Surrogate-model predictions

formula & functional & remark & result \\
\hline
TiRu(111) [Pm-3m]/AlSb(110) [F-43m] interface & estimated r2SCAN+rVV10 & this method failed a lab check: work of separation & work per unit area to separate the interface into two free surfaces 3.29 J/m² \\
F-43m AlAs(100) on Fm-3m AgBr(100) & estimated r2SCAN+rVV10 & - & work per unit area to separate the interface into two free surfaces 1.08 J/m² \\
MgTe2(100) [Pa-3]/BaNiO3(11-20) [P63/mmc] interface & estimated r2SCAN+rVV10 & - & work per unit area to separate the interface into two free surfaces 0.91 J/m² \\
Nb5Se4(110) [I4/m]/Na2HgO2(110) [I4/mmm] interface & estimated r2SCAN+rVV10 & this method failed a lab check: work of separation & work per unit area to separate the interface into two free surfaces 1.05 J/m² \\
Fm-3m CrN(100) on P42/mmc PtS(112) & estimated r2SCAN+rVV10 & - & work per unit area to separate the interface into two free surfaces 1.34 J/m² \\
PrCd(111) [Pm-3m]/AlF3(0001) [R-3c] interface & estimated r2SCAN+rVV10 & this method failed a lab check: work of separation & work per unit area to separate the interface into two free surfaces 1.44 J/m² \\
Zr(0001) coating on LiCl(001) (rock salt type) & estimated r2SCAN+rVV10 & this method failed a lab check: a work of adhesion's change between two substrates & reversible work per unit area to separate the interface into two free surfaces 0.52 J/m² \\
Pm-3n W(110) on I-42d CuInSe2(110) & estimated r2SCAN+rVV10 & this method failed a lab check: work of separation & work per unit area to separate the interface into two free surfaces 2.74 J/m² \\
Cr3C2(001) [Pnma]/AgCuS(010) [Cmcm] interface & estimated r2SCAN+rVV10 & this method failed a lab check: work of separation & work per unit area to separate the interface into two free surfaces 2.65 J/m² \\
Ag2F(01-11) [P-3m1]/NiGe(001) [Pnma] interface & estimated r2SCAN+rVV10 & - & work per unit area to separate the interface into two free surfaces 1.63 J/m² \\
ZrPtGe(100) [Pnma]/BaMoO4(112) [I41/a] interface & estimated r2SCAN+rVV10 & this method failed a lab check: work of separation & work per unit area to separate the interface into two free surfaces 2.38 J/m² \\
LaGa2(10-12) [P6/mmm]/IrO2(110) [P42/mnm] interface & estimated r2SCAN+rVV10 & - & work per unit area to separate the interface into two free surfaces 3.49 J/m² \\
Tc(10-11) [P63/mmc]/CrO2(110) [P42/mnm] interface & estimated r2SCAN+rVV10 & - & work per unit area to separate the interface into two free surfaces 3.05 J/m² \\
TlAgTe(100) [Pnma]/CaMg2Bi2(0001) [P-3m1] interface & estimated r2SCAN+rVV10 & - & work per unit area to separate the interface into two free surfaces 0.71 J/m² \\
Gd2BiO2(001) [I4/mmm]/SrS2(001) [I4/mcm] interface & estimated r2SCAN+rVV10 & this method failed a lab check: work of separation & work per unit area to separate the interface into two free surfaces 3.26 J/m² \\
Rh(111) coating on C(001) (diamond structure) & estimated r2SCAN+rVV10 & this method failed its lab check & reversible work per unit area to separate the interface into two free surfaces 3.93 J/m² \\
Ni5Ge3(110) [C2]/BaAu2O4(100) [I41/a] interface & estimated r2SCAN+rVV10 & this method failed a lab check: work of separation & work per unit area to separate the interface into two free surfaces 2.77 J/m² \\
NbPd3(001) [I4/mmm]/Mg3NF3(100) [Pm-3m] interface & estimated r2SCAN+rVV10 & this method failed a lab check: work of separation & work per unit area to separate the interface into two free surfaces 1.84 J/m² \\
P63/mcm Zr5Al3C(10-10) on Pm-3m HfIr3(100) & estimated r2SCAN+rVV10 & - & work per unit area to separate the interface into two free surfaces 5.89 J/m² \\
PrMg(100) [Pm-3m]/BaTe3(100) [P-421m] interface & estimated r2SCAN+rVV10 & this method failed a lab check: work of separation & work per unit area to separate the interface into two free surfaces 2.47 J/m² \\
Pnma Ca2SiO4(010) on Pbca HfO2(011) & estimated r2SCAN+rVV10 & - & work per unit area to separate the interface into two free surfaces 2.38 J/m² \\
MgTe(10-10) [P63mc]/BaSiO3(001) [P212121] interface & estimated r2SCAN+rVV10 & - & work per unit area to separate the interface into two free surfaces 0.63 J/m² \\
HfTe5(010) [Cmcm]/La3TaO7(110) [Cmcm] interface & estimated r2SCAN+rVV10 & this method failed a lab check: work of separation & work per unit area to separate the interface into two free surfaces 0.39 J/m² \\
I41/amd TiO2(101) on R-3 CaPdF6(01-12) & estimated r2SCAN+rVV10 & - & work per unit area to separate the interface into two free surfaces 0.62 J/m² \\